Learned estimates of DFT results (not calculations):

ZnNi4P2 [P42/mnm] was studied in ML-DFT-r2SCAN, where its reflection dip wavelength λ_dip equals 447 nm.
Within ML-DFT-r2SCAN, MnNi₁₂Si₃ [P4/mmm] is found to have a reflection dip wavelength λ_dip of 533 nm.
Within ML-DFT-r2SCAN, La5ScSn4Pt6Au [Ibam] is found to have a reflection dip wavelength λ_dip of 496 nm.
AuBi₂Pd₂ [C2/c] was studied in ML-DFT-r2SCAN, where its reflection dip wavelength λ_dip equals 487 nm.
Sc3Co7Ga2 [R-3m] was studied in ML-DFT-r2SCAN, where its reflection dip wavelength λ_dip equals 463 nm.
Within ML-DFT-r2SCAN, RuSbSr [P4/nmm] is found to have a reflection dip wavelength λ_dip of 451 nm.
Within ML-DFT-r2SCAN, U3Ni3Sn4 [I-43d] is found to have a reflection dip wavelength λ_dip of 470 nm.
Mg₂YZr₆ [P6̄2m] was studied in ML-DFT-r2SCAN, where its reflection dip wavelength λ_dip equals 558 nm.
Within ML-r2SCAN+rVV10, Zn2InS4 [R-3m] is found to have a reflection dip wavelength λ_dip of 635 nm.
Within ML-DFT-r2SCAN, TiRuSiIn [F-43m] is found to have a reflection dip wavelength λ_dip of 480 nm.
AlAs₃Sb₄ [P4/mmm] was studied in ML-DFT-r2SCAN, where its reflection dip wavelength λ_dip equals 585 nm.
AuCu₂Zn₃ [Cmmm] was studied in ML-DFT-r2SCAN, where its reflection dip wavelength λ_dip equals 485 nm.